Surrogate-model predictions

baddeleyite-type HfO2, iron–vacancy defect pair (Fe_i–V_Hf) by estimated HSE06 (remark: shallow levels aren't counted) => (3+/2+) CTL above the VBM 0.51 eV